These calculated values have been blurred a little, so none is exact

{"compound": "monoclinic hafnium oxide", "system": "(Vac_O + Vac_Hf) complex", "method": "approximate HSE06 hybrid DFT", "remark": "v_Hf–v_O(-4) may not be converged; v_Hf–v_O(-5) may not be converged; at or just beyond a band edge in HSE06", "ε(4-/5-) − Ev [eV]": 5.53}
{"compound": "α-quartz germanium dioxide", "space_group": "P3121, No. 152", "system": "Vac_O-mediated S_O diffusion, net charge 0", "method": "approximate r2SCAN meta-GGA", "remark": "The program warned of excitonic_instability at the lowest form or on the highest hop, so an electronic state may not be the lowest; At the highest saddle the closed shell isn't the lowest electronic state", "migration energy along [0 0 1] [eV]": 3.43}
{"compound": "tungstenite (tungsten disulfide)", "space_group": "P63/mmc, No. 194", "system": "(Vac_S + Cl_S) complex", "method": "approximate HSE06 hybrid DFT", "ε(+/0) − Ev [eV]": 0.06}
{"compound": "anatase titanium dioxide", "space_group": "I41/amd, No. 141", "system": "copper diffusing interstitially, doubly positive, unpaired electrons: 1", "method": "approximate r2SCAN meta-GGA", "energy barrier for three-dimensional migration [eV]": 1.29}
{"compound": "zircon-type ZrSiO4", "system": "(F_O + F_O) complex", "method": "approximate HSE06 hybrid DFT", "remark": "the host may rearrange around F_O(-1)", "Eb for F_O^- + F_O^- ⇌ (F_O-F_O)^2- (> 0 is attractive) [eV]": -0.32}
{"compound": "HfSiO4", "space_group": "I41/amd", "system": "B on Si's site next to interstitial H", "method": "approximate HSE06 hybrid DFT", "Eb for neutral pair from neutral constituents (> 0 is attractive) [eV]": 6.16}
{"compound": "4H-silicon carbide", "space_group": "P63mc, No. 186", "system": "chlorine diffusing interstitially, singly negative", "method": "approximate r2SCAN meta-GGA", "migration energy in the (0 0 1) plane [eV]": 1.63}
{"compound": "HfZrO4", "space_group": "Pc", "system": "Ta on Hf's site next to a vacancy of O, an ordered alloy", "method": "approximate HSE06 hybrid DFT", "remark": "some electrons of Ta_Hf(-3) may be the host's own", "Eb for Ta_Hf^3- + Vac_O^0 ⇌ (Ta_Hf-Vac_O)^3- (> 0 is attractive) [eV]": 1.34}
{"compound": "zinc-blende gallium arsenide", "space_group": "F-43m, No. 216", "system": "(Te_As + As_Ga) complex", "method": "approximate HSE06 hybrid DFT", "Eb for As_Ga^0 + Te_As^+ ⇌ (As_Ga-Te_As)^+ (> 0 is attractive) [eV]": 0.55}
{"compound": "silicon-I", "system": "(H_i + Ag_Si) complex", "method": "approximate HSE06 hybrid DFT", "remark": "at or just beyond a band edge in HSE06", "ε(2+/+) − Ev [eV]": -0.39}
{"compound": "wurtzite gallium nitride", "space_group": "P63mc, No. 186", "system": "(In_Ga + As_N) complex", "method": "approximate HSE06 hybrid DFT", "Eb for EF = Ev + Eg/2 (> 0 is attractive) [eV]": -0.26}
{"compound": "AlN", "space_group": "P63mc", "system": "Ti migration by the interstitial mechanism, wurtzite, charge +2, unpaired electrons: 2", "method": "approximate r2SCAN meta-GGA", "remark": "r2SCAN's barrier changed by +0.32 eV from the smaller supercell to the larger, so it may not be converged in the cell's size; The lowest form's or the saddle's largest moves, in the smaller cell and then in HSE06, add up to over 0.8 Å, so HSE06's value is less sure", "migration energy in the (0 0 1) plane [eV]": 1.78}
{"compound": "corundum (alumina)", "system": "(H_i + Ti_Al) complex", "method": "approximate HSE06 hybrid DFT", "Eb for Ti_Al^- + H_i^- ⇌ (Ti_Al-H_i)^2- (> 0 is attractive) [eV]": 0.6}
{"compound": "ZB indium phosphide", "system": "(Vac_P + Vac_In) complex", "method": "approximate HSE06 hybrid DFT", "remark": "v_In–v_P(+2) can rearrange into a lower defect; at or just beyond a band edge in HSE06", "Ec − ε(2+/+) [eV]": 1.92}
{"compound": "rhombohedral lanthanum aluminate", "system": "(Mg_Al + Hf_Al) complex", "method": "approximate HSE06 hybrid DFT", "Eb for EF = Ev + Eg/2 (> 0 is attractive) [eV]": 0.1}
{"compound": "B1 magnesium oxide", "system": "(F_O + F_O) complex", "method": "approximate HSE06 hybrid DFT", "Eb for neutral pair from neutral constituents (> 0 is attractive) [eV]": 0.21}